- Pd14 Sr1 Te1 (space group P4/mmm): ML-r2SCAN meta-GGA reflectance at 450 nm 55.2 %
- Ge3 Sc4 Sn6 Y2 Zn6 (space group R3m): ML-r2SCAN meta-GGA reflectance at 450 nm 53.5 %
- Ag2 Cl9 Cs3 Hg1 (space group F-43m): ML-r2SCAN+rVV10 reflectance at 450 nm 5.0 %
- Ba2 Pd4 Sb3 Sr1 (space group P-4m2): ML-r2SCAN+rVV10 reflectance at 450 nm 34.6 %
- Ca2GaSi (space group Amm2): ML-r2SCAN meta-GGA reflectance at 450 nm 43.8 %
- Ga2 Hf6 Pt1 (space group P-62m): ML-r2SCAN meta-GGA reflectance at 450 nm 50.7 %
- Ge1 Ru6 V1 (space group Pm): ML-r2SCAN meta-GGA reflectance at 450 nm 67.5 %
- LaCo2Ge2 (space group I4/mmm): ML-r2SCAN meta-GGA reflectance at 450 nm 41.4 %
- Ag18 La2 Sr3 Y4 (space group P-6m2): ML-r2SCAN meta-GGA reflectance at 450 nm 51.5 %
- Zn5Au6Al (space group Immm): ML-r2SCAN meta-GGA reflectance at 450 nm 73.2 %
- Lu1 Ni5 Sn1 (space group Pnma): ML-r2SCAN meta-GGA reflectance at 450 nm 52.7 %
- B8 Lu4 Pt1 Ru3 (space group Cmce): ML-r2SCAN meta-GGA reflectance at 450 nm 47.2 %
- Cl1 Mn2 Ti1 (space group P4/mmm): ML-r2SCAN meta-GGA reflectance at 450 nm 46.6 %
- Al3 Hf1 La1 (space group P63/mmc): ML-r2SCAN meta-GGA reflectance at 450 nm 53.5 %
- Mg2IrGe3 (space group Fmmm): ML-r2SCAN meta-GGA reflectance at 450 nm 49.2 %
- Co8 Tl1 Zr4 (space group R-3m): ML-r2SCAN+rVV10 reflectance at 450 nm 55.9 %